Surrogate-model predictions

Task: estimate the surrogate HSE06 result for the first-neighbour pair formed by a single Na interstitial and the C_O substitutional defect in monoclinic HfO2 [P21/c] (remark: shallow levels aren't counted).
Answer: +7/+5 thermodynamic level (from VBM) 1.81 eV

Task: estimate the ML-estimated HSE06 result for the O_i defect as a nearest neighbour of an extra F atom between lattice sites in quartz (SiO2) [P3221].
Answer: binding energy (Fermi level at mid-gap) 0.91 eV

Q: What does ML-HSE06 give for the Te_C-C_i complex in 4H-SiC (remark: shallow levels aren't counted)?
A: The ε(+3/+2) referenced to the valence band edge is 0.47 eV.

Q: What does ML-predicted HSE06 give for the Ca_In-Zn_In pair in zinc-blende InP (remark: shallow levels aren't counted)?
A: The -1/-2 thermodynamic level (from VBM) is 0.31 eV.

Q: What does ML-HSE06 give for a complex of calcium at a gallium site and copper substituting for gallium in wurtzite GaN?
A: The binding energy (positive if they attract) (Ca_Ga(-1) + Cu_Ga(-1) → Ca_Ga–Cu_Ga(-2)) is -0.19 eV.

Task: estimate the ML-HSE06 result for N on the B site beside substitutional F on the N sublattice in bulk hexagonal BN (remark: shallow levels aren't counted).
Answer: +2/+1 charge-state transition energy above the VBM 1.24 eV

Task: estimate the ML-estimated HSE06 result for a complex of a Co_i interstitial and a Na_i interstitial in corundum (Al2O3) (remark: shallow levels aren't counted).
Answer: position of the +2/+1 level above the VBM 6.18 eV

Task: estimate the ML-predicted HSE06 result for the 1NN complex of a single Zr interstitial with substitutional Ca on the Zr site in monoclinic ZrO2.
Answer: complex binding energy with E_F at the conduction band's bottom 0.22 eV

Task: estimate the ML-predicted HSE06 result for Ca occupying one In site adjacent to the Nb_In substitutional defect in bixbyite In2O3 [Ia-3] (remark: shallow levels aren't counted).
Answer: +2/+1 level, VBM-referenced 0.04 eV

Task: estimate the ML-HSE06 result for a complex of Sr in place of one Ga atom and an O_i interstitial in β-Ga2O3.
Answer: binding energy (positive if they attract) (Sr_Ga(-1) + O_i(-2) → Sr_Ga–O_i(-3)) 0.07 eV

Task: estimate the ML-HSE06 result for I on C's site next to Sn on C's site in C [Fd-3m].
Answer: binding energy (Fermi level at mid-gap) -0.49 eV

Task: estimate the ML-predicted HSE06 result for the 1NN complex of Mg at a site normally held by Ga with the Re_Ga substitutional defect in zinc-blende GaAs (remark: shallow levels aren't counted).
Answer: 0/-1 level, VBM-referenced 0.91 eV

Q: What does ML-estimated HSE06 give for a Fe atom at an interstitial site beside a Zn atom occupying a Si site in diamond cubic Si?
A: The binding energy at E_F = the conduction band's bottom is 0.88 eV.

Task: estimate the ML-estimated HSE06 result for Ba substituting for Ge next to interstitial Co in argutite (GeO2).
Answer: charge-conserving binding energy for Ba_Ge(0) + Co_i(+2) → Ba_Ge–Co_i(+2) 1.25 eV